Neural-network predictions for possibly hypothetical materials:

[an ML model of a learned potential] Si27.4Sr6.2Ti2.7Y2.3O44.2N17.2 glass: density (d) = 3.13 g/cm^3
[an ML model of a learned potential] Al23.9Ta6.9Si5.4O63.8 glass: density (d) = 3.97 g/cm^3
[an ML model of a learned potential] AsTeSe glass (atomic ratio As:Te:Se = 57:13:30): density (d) = 4.58 g/cm^3
[an ML model of a learned potential] GaGeSiTeS glass (atomic ratio Ga:Ge:Si:Te:S = 6:39:7:22:26): density (d) = 4.21 g/cm^3
[an ML model of a learned potential] FeSbTeSe glass (atomic ratio Fe:Sb:Te:Se = 5:34:14:47): density (d) = 5.27 g/cm^3
[an ML model of a learned potential] amorphous Si64Sc23Ta7Ti6 oxynitride with 37% N: density (d) = 3.41 g/cm^3
[an ML model of a learned potential] AsSeS glass (atomic ratio As:Se:S = 16:26:58): density (d) = 2.93 g/cm^3
[an ML model of a learned potential] Si22.5Ta10Al3.2O43.8N20.6 glass: density (d) = 4.21 g/cm^3
[an ML model of a learned potential] amorphous As37Si4Se59: density (d) = 4.09 g/cm^3
[an ML model of a learned potential] amorphous La59S35Sr6 oxynitride with 17% N: density (d) = 5.27 g/cm^3
[an ML model of a learned potential] Al21Ga15.2Ta2.7O61.1 glass: density (d) = 3.99 g/cm^3
[an ML model of a learned potential] Al24.3Si6.7Ti6.4O62.6 glass: density (d) = 2.97 g/cm^3
[an ML model of a learned potential] amorphous Ge32Ga17Se42Te9: density (d) = 4.82 g/cm^3
[an ML model of a learned potential] Al23.5Si13.8O62.8 glass: density (d) = 2.62 g/cm^3
[an ML model of a learned potential] amorphous Al57La22Sb21 oxide: density (d) = 4.26 g/cm^3
[an ML model of a learned potential] GeTeS glass (atomic ratio Ge:Te:S = 40:8:52): density (d) = 3.40 g/cm^3
[an ML model of a learned potential] Si14.5Ta10.5Al7.9O67.1 glass: density (d) = 3.89 g/cm^3
[an ML model of a learned potential] GeAsSe glass (atomic ratio Ge:As:Se = 16:44:40): density (d) = 4.33 g/cm^3
[an ML model of a learned potential] AsSbS glass (atomic ratio As:Sb:S = 21:4:75): density (d) = 2.70 g/cm^3
[an ML model of a learned potential] amorphous Al37Mg34Ta29 oxide: density (d) = 4.96 g/cm^3
[an ML model of a learned potential] BiGeSeS glass (atomic ratio Bi:Ge:Se:S = 17:21:35:27): density (d) = 4.17 g/cm^3
[an ML model of a learned potential] SiAsSbTeSe glass (atomic ratio Si:As:Sb:Te:Se = 8:28:9:47:8): density (d) = 5.08 g/cm^3
[an ML model of a learned potential] SbSe4 glass: density (d) = 4.77 g/cm^3
[an ML model of a learned potential] amorphous Si96Al4 oxynitride with 10% N: density (d) = 2.32 g/cm^3
[an ML model of a learned potential] Mg26.8Si10.4Al6.1O56.7 glass: density (d) = 2.81 g/cm^3
[an ML model of a learned potential] amorphous Y34Sb31Al29Sr6 oxide: density (d) = 4.45 g/cm^3
[an ML model of a learned potential] In22.2Si11.1Ti3.7O63 glass: density (d) = 4.22 g/cm^3
[an ML model of a learned potential] amorphous Sb85Ta12Y3 oxynitride with 25% N: density (d) = 5.48 g/cm^3
[an ML model of a learned potential] Si17.5La14.9Sr1.8Ti2.2O63.6 glass: density (d) = 4.33 g/cm^3
[an ML model of a learned potential] GaGeSiSe glass (atomic ratio Ga:Ge:Si:Se = 12:20:13:55): density (d) = 4.20 g/cm^3
[an ML model of a learned potential] amorphous Si63Ta32Ti5 oxynitride with 35% N: density (d) = 4.43 g/cm^3
[an ML model of a learned potential] amorphous Si93Y7 oxynitride with 10% N: density (d) = 2.49 g/cm^3